Estimates for ideal, clean interfaces

When P-3m1 ZrTe$_{2}$ (0001) on an I4$_{1}$/a ZrGeO$_{4}$ (001) substrate is calculated with ML-r²SCAN+rVV10 (remark: this method failed a lab check: work of separation), the W$_{sep}$ is 0.28 J m⁻².

We ran ML-r²SCAN+rVV10 on the Zr (0001)/LiF (001) interface (remark: this method failed a lab check: a work of adhesion's change between two substrates) and found that its W$_{sep}$ is 0.54 J m⁻².

When Pnma SrRuO3(010) on Pm-3m Sr3SnO(100) is calculated with ML-r²SCAN+rVV10, the W$_{sep}$ is 3.04 J m⁻².

When Pm-3m Ni3Si(100) on Fm-3m KBr(100) is calculated with ML-r²SCAN+rVV10 (remark: this method failed a lab check: work of separation), the W$_{sep}$ is 0.62 J m⁻².

When Im-3m Mo(110) on I41/amd YSi2(103) is calculated with ML-r²SCAN+rVV10, the W$_{sep}$ is 3.58 J m⁻².

We ran ML-r²SCAN+rVV10 on Pm-3n V3Sn(110) on C2/m Nb2Se(001) and found that its W$_{sep}$ is 3 J m⁻².

We ran ML-r²SCAN+rVV10 on P6/mmm LaCu2(0001) on P6/mmm TaB2(10-11) and found that its W$_{sep}$ is 2.82 J m⁻².

When R-3c InF$_{3}$ (10-14) on a P2$_{1}$2$_{1}$2$_{1}$ GeF$_{2}$ (100) substrate is calculated with ML-r²SCAN+rVV10, the W$_{sep}$ is 0.97 J m⁻².

We ran ML-r²SCAN+rVV10 on Cmcm YGe (111) on a P-3m1 NiTe$_{2}$ (0001) substrate and found that its W$_{sep}$ is 1.1 J m⁻².

We ran ML-r²SCAN+rVV10 on Pm-3n V$_{3}$Ge (111) on a Pm-3n Mo$_{3}$Ga (111) substrate and found that its W$_{sep}$ is 5.57 J m⁻².

When P6$_{3}$/mmc Ru (10-10) on a Pnma SrZnO$_{2}$ (100) substrate is calculated with ML-r²SCAN+rVV10 (remark: this method failed a lab check: work of separation), the W$_{sep}$ is 1.59 J m⁻².

We ran ML-r²SCAN+rVV10 on P6/mmm YCu$_{5}$ (10-10) on an I-42d SiO$_{2}$ (001) substrate (remark: this method failed a lab check: work of separation) and found that its W$_{sep}$ is 2.71 J m⁻².

When P4/mmm FePt(100) on R3m NiS(11-20) is calculated with ML-r²SCAN+rVV10, the W$_{sep}$ is 2.78 J m⁻².

When I4/mmm Na2HgO2(001) on Pm-3m CsHgF3(100) is calculated with ML-r²SCAN+rVV10, the W$_{sep}$ is 1.02 J m⁻².

When Fd-3m LuRh$_{2}$ (100) on a P4/mmm Ba$_{2}$Nb$_{5}$O$_{9}$ (001) substrate is calculated with ML-r²SCAN+rVV10, the W$_{sep}$ is 2.12 J m⁻².

We ran ML-r²SCAN+rVV10 on P2$_{1}$/m Zn$_{3}$Mo$_{2}$O$_{9}$ (001) on an I4/m Ga$_{2}$Te$_{5}$ (100) substrate and found that its W$_{sep}$ is 0.69 J m⁻².

We ran ML-r²SCAN+rVV10 on the Pb (001)/VN (110) interface (remark: this method has passed no lab check, and failed one on pairs that react) and found that its W$_{sep}$ is 1.36 J m⁻².

We ran ML-r²SCAN+rVV10 on P4$_{2}$/mnm CrO$_{2}$ (101) on a Pmmn TaNi$_{3}$ (100) substrate and found that its W$_{sep}$ is 3.3 J m⁻².

We ran ML-r²SCAN+rVV10 on P-3m1 PdTe$_{2}$ (0001) on a P6$_{4}$22 TaSi$_{2}$ (0001) substrate and found that its W$_{sep}$ is 1.5 J m⁻².

We ran ML-r²SCAN+rVV10 on F-43m InP (100) on a Fm-3m Mg$_{2}$Sn (111) substrate and found that its W$_{sep}$ is 1.41 J m⁻².

When P2$_{1}$/c As$_{2}$S$_{3}$ (010) on a Fm-3m Na$_{2}$Te (110) substrate is calculated with ML-r²SCAN+rVV10, the W$_{sep}$ is 0.29 J m⁻².

When Im-3m Fe (110) on a R-3m NaInSe$_{2}$ (11-20) substrate is calculated with ML-r²SCAN+rVV10 (remark: this method failed a lab check: work of separation), the W$_{sep}$ is 1.88 J m⁻².

We ran ML-r²SCAN+rVV10 on Im-3m Na(110) on Pnma Cr3C2(100) and found that its W$_{sep}$ is 1.39 J m⁻².

We ran ML-r²SCAN+rVV10 on Pa-3 CuS$_{2}$ (110) on a P-4m2 Ga$_{2}$AsP (001) [zincblende (100)] substrate (remark: this method failed a lab check: work of separation) and found that its W$_{sep}$ is 0.98 J m⁻².